Surrogate-model predictions

{"formula": "α-Al2O3", "case": "complex of substitutional Cd on the Al site and K in an interstitial position (Cd_Al–K_i)", "xc": "ML-estimated HSE06 hybrid DFT", "binding energy (positive if they attract) (Fermi level at the valence band's top) [eV]": 0.04}
{"formula": "argutite (GeO2)", "case": "complex of substitutional As on the O site and substitutional Mo on the Ge site (As_O–Mo_Ge)", "xc": "ML-HSE06 hybrid DFT", "binding energy (positive if they attract) (As_O(0) + Mo_Ge(+2) → As_O–Mo_Ge(+2)) [eV]": 0.56}